Output of a DFT surrogate for real and hypothetical materials (not simulated directly)

With ML-DFT-r2SCAN, we obtain for the (10-10) surface of hexagonal ReMo<sub>2</sub> (P6<sub>3</sub>/mmc) an E<sub>surf</sub> of 3.08 J m-2.